Estimates, from a fitted model

For each compound: ML-estimated bandgap [eV]; ML-estimated Debye temperature [K]; ML-estimated dielectric constant
Ru<sub>0.08</sub>Pd<sub>0.92</sub>CuO<sub>2</sub> (ruthenium palladium copper oxide): 1.08 330 11
Ba3N2: 0.82 160 35
Cs<sub>3</sub>NaAg<sub>3</sub>Dy<sub>3</sub>S<sub>8</sub>: 2.45 200 12
BaCu<sub>0.52</sub>Rb<sub>1.48</sub>SiSe<sub>4</sub>: 2.57 180 9
In4C3: 0.86 310 20
intermetallic EuBe<sub>2</sub>Bi<sub>2</sub>: 0.38 210 16
N<sub>2</sub>H<sub>8</sub>TeO<sub>6</sub>: 4.54 290 6.0
GaSCl: 3.87 210 7.3
RbCdCrO<sub>3</sub> (rubidium cadmium chromium oxide): 2.20 320 11
InNdS<sub>3</sub> (indium neodymium sulfide): 1.64 280 21
Fe<sub>0.9</sub>Tm<sub>0.1</sub>Al<sub>2</sub>O<sub>4</sub> (iron thulium aluminum oxide): 3.17 690 10
MgH<sub>3</sub>NO<sub>5</sub> [Pbca, No. 61]: 4.81 380 4.9
Eu<sub>4</sub>Ge<sub>3</sub>O<sub>12</sub>: 3.39 380 12
Ce<sub>1.5</sub>Y<sub>0.5</sub>O<sub>3</sub> (cerium yttrium oxide): 2.73 370 18
Ba0.3Sr0.7ZrO3: 5.23 540 42
K<sub>2</sub>Bi<sub>8</sub>S<sub>13</sub> (potassium bismuth sulfide): 1.07 190 56